V(110) on Pt2Si(112) (ThH2 structure) by ML-r2SCAN+rVV10 (remark: this method failed a lab check) => work of separation (WoS) 4.53 J m-2
Pt(111) on VB(111) (CrB structure) by ML-r2SCAN+rVV10 (remark: this method failed a lab check) => work of separation (WoS) 4.81 J m-2
Rh(001)/anti-rutile-structured Ti2N(110) by ML-r2SCAN+rVV10 (remark: this method failed a lab check) => work of separation (WoS) 4.88 J m-2
Ga(010) on Al-ended LiAlO2(101) (γ-LiAlO2 structure) by ML-r2SCAN+rVV10 (remark: this method failed a lab check) => work of separation (WoS) 1.23 J m-2
Ba(110)/N-terminated TaN(0001) (tungsten carbide type) by ML-r2SCAN+rVV10 (remark: this method failed a lab check) => work of separation (WoS) 3.14 J m-2
Sb(0001)/calcite-structured MgCO3(10−14) by ML-r2SCAN+rVV10 (remark: this method failed a lab check) => work of separation (WoS) 0.24 J m-2
Al3Sc(111)/fluorite-structured CdF2(110) by ML-r2SCAN+rVV10 (remark: this method failed a lab check) => work of separation (WoS) 1.51 J m-2
RuAl(110) on WB(110) (α-MoB structure) by ML-r2SCAN+rVV10 (remark: this method failed a lab check) => work of separation (WoS) 4.19 J m-2
K(110)/rock salt-structured LiF(110) by ML-r2SCAN+rVV10 (remark: this method failed a lab check) => work of separation (WoS) 0.22 J m-2
Mg(0001)/B-terminated aluminium diboride-structured ScB2(0001) by ML-r2SCAN+rVV10 (remark: this method failed a lab check) => work of separation (WoS) 3.88 J m-2
TiAl(101)/Ga2O3(11−20) (corundum type) by ML-r2SCAN+rVV10 (remark: this method failed a lab check) => work of separation (WoS) 2.69 J m-2
Sc(0001)/ruthenium diboride-structured OsB2(110) by ML-r2SCAN+rVV10 (remark: this method failed a lab check) => work of separation (WoS) 4.75 J m-2
Nb(110)/zircon-structured ZrSiO4(101) by ML-r2SCAN+rVV10 (remark: this method failed a lab check) => work of separation (WoS) 1.81 J m-2
Fe(110)/CuAl2-structured Ta2B(101) by ML-r2SCAN+rVV10 (remark: this method failed a lab check) => work of separation (WoS) 4.61 J m-2
Tl(0001)/YB-terminated aluminium diboride-structured YB2(11−21) by ML-r2SCAN+rVV10 (remark: this method failed a lab check) => work of separation (WoS) 1.45 J m-2
Ru(0001) on ZrO2-ended BaZrO3(001) (cubic perovskite structure) by ML-r2SCAN+rVV10 (remark: this method failed a lab check) => work of separation (WoS) 1.43 J m-2